1. CaZn2P2(0001) covered by Fe3Al2Si4(001): ML-r2SCAN+rVV10 (remark: this method failed a lab check) work of separation 2.03 J/m²
2. cubic ZrO2(110) covered by SnTe(110): ML-r2SCAN+rVV10 (remark: this method failed a lab check) work of separation 0.72 J/m²
3. CuInS2(101) covered by cubic GeTe(111): ML-r2SCAN+rVV10 (remark: this method failed a lab check) work of separation 0.61 J/m²
4. P-6m2 NbN(10-10) on P42/mnm TiO2(101): ML-r2SCAN+rVV10 (remark: this method failed a lab check) work of separation 1.82 J/m²
5. Pnma YAlO3(001) on I-42m Cu2CdSiTe4(001): ML-r2SCAN+rVV10 (remark: this method failed a lab check) work of separation 0.65 J/m²
6. BaMoO3(110) covered by LaRh(010): ML-r2SCAN+rVV10 (remark: this method failed a lab check) work of separation 1.48 J/m²
7. TiN(100) covered by BeSiN2(010): ML-r2SCAN+rVV10 (remark: this method failed a lab check) work of separation 1.90 J/m²
8. K2O(111) covered by Ru4Si3(010): ML-r2SCAN+rVV10 (remark: this method failed a lab check) work of separation 0.58 J/m²
9. Pnma PtGe(011) on Im-3m W(110): ML-r2SCAN+rVV10 (remark: this method failed a lab check) work of separation 3.42 J/m²
10. CuGaS2(101) covered by BeO(10-10): ML-r2SCAN+rVV10 (remark: this method failed a lab check) work of separation 0.51 J/m²
11. LaNbO4(22-1) covered by CdF2(111), coincidence cell 2: ML-r2SCAN+rVV10 (remark: this method failed a lab check) work of separation 1.48 J/m²
12. Cmcm NbB(010) on P21/c TaON(11-1): ML-r2SCAN+rVV10 (remark: this method failed a lab check) work of separation 3.27 J/m²
13. triclinic HfZrO4(110) [baddeleyite (110)] covered by TiN(100): ML-r2SCAN+rVV10 (remark: this method failed a lab check) work of separation 1.45 J/m²
14. NiSi(011) covered by Ta3N5(110), coincidence cell 3: ML-r2SCAN+rVV10 (remark: this method failed a lab check) work of separation 2.06 J/m²
15. Pn-3m SiC2N4(100) on F-43m ScPdSb(100): ML-r2SCAN+rVV10 (remark: this method failed a lab check) work of separation 1.21 J/m²
16. cubic NbN(100) covered by ilmenite-type CaSnO3(0001): ML-r2SCAN+rVV10 (remark: this method failed a lab check) work of separation 0.88 J/m²
17. Ti5Se4(110) covered by Y3Ge4(001): ML-r2SCAN+rVV10 (remark: this method failed a lab check) work of separation 1.22 J/m²
18. SiC(110) [F-43m] covered by K2HgO2(110): ML-r2SCAN+rVV10 (remark: this method failed a lab check) work of separation 1.65 J/m²
19. CuRhO2(01-12) covered by GdNbO4(22-1): ML-r2SCAN+rVV10 (remark: this method failed a lab check) work of separation 1.72 J/m²
20. Fm-3m Cu(111) on P6/mmm YbAl2(11-21), fit 2: ML-r2SCAN+rVV10 (remark: this method failed a lab check) work of separation 2.71 J/m²
21. InGaSb2(112) [zincblende (110)] covered by Sr3SiO(100): ML-r2SCAN+rVV10 (remark: this method failed a lab check) work of separation 1.22 J/m²
22. AgAlTe2(110) covered by trigonal GeO2(10-11): ML-r2SCAN+rVV10 (remark: this method failed a lab check) work of separation 1.25 J/m²
23. P-6m2 MoP(10-11) on Pnma NiSi(001): ML-r2SCAN+rVV10 (remark: this method failed a lab check) work of separation 3.34 J/m²
24. Cs2O(0001) covered by Sc2S3(001): ML-r2SCAN+rVV10 (remark: this method failed a lab check) work of separation 0.40 J/m²
25. Immm LiC(011) on P-4m2 InGaP2(100) [zincblende (110)]: ML-r2SCAN+rVV10 (remark: this method failed a lab check) work of separation 0.64 J/m²
26. SrNb2O6(101) covered by MgO(100): ML-r2SCAN+rVV10 (remark: this method failed a lab check) work of separation 0.88 J/m²
27. Ru(0001) covered by Cs(111): ML-r2SCAN+rVV10 (remark: this method failed a lab check) work of separation 1.25 J/m²
28. La3TaO7(001) covered by TaN(10-10) [P-6m2], coincidence cell 2: ML-r2SCAN+rVV10 (remark: this method failed a lab check) work of separation 1.31 J/m²
29. BaWO4(001) covered by HgCdO2(11-1): ML-r2SCAN+rVV10 (remark: this method failed a lab check) work of separation 0.65 J/m²
30. SrSi6N8(010) covered by YPd3(111): ML-r2SCAN+rVV10 (remark: this method failed a lab check) work of separation 2.44 J/m²
31. LiF(100) covered by CuInSe2(110): ML-r2SCAN+rVV10 (remark: this method failed a lab check) work of separation 0.20 J/m²
32. P4/nmm BiOF(001) on C2/m Ga2O3(100): ML-r2SCAN+rVV10 (remark: this method failed a lab check) work of separation 0.71 J/m²